These calculated values have been blurred a little, so none is exact

{"compound": "InGaZnO4", "space_group": "P2/m", "system": "one Sn atom in place of a host In atom and W substituting for In on neighbouring sites, an ordered alloy", "method": "approximate HSE06", "remark": "Sn_In–W_In(+4) may not be converged", "ε(+4/+3) measured down from the conduction band edge [eV]": 1.04}